Machine-learning estimates, not calculations

{"formula": "Fd-3m LaRh2(111) on Pa-3 SrN2O6(111)", "xc": "ML-r²SCAN+rVV10", "remark": "this method failed a lab check: work of separation", "W_sep [J m-2]": 0.97}
{"formula": "I4/mcm Ni2B(101) on C2/c Nb2O5(001)", "xc": "ML-r²SCAN+rVV10", "remark": "this method failed a lab check: work of separation", "W_sep [J m-2]": 1.46}